Estimates, from a fitted model

Likewise, Sr5Al2Cu4P8 possesses an ML-estimated Debye θ of 360 K.
Likewise, LuAgNi4 possesses an ML-estimated Debye θ of 290 K.
Likewise, LiCdAs possesses an ML-estimated Debye θ of 290 K.
Likewise, BiErS possesses an ML-estimated Debye θ of 160 K.
Likewise, Ti4Ru2O possesses an ML-estimated Debye θ of 390 K.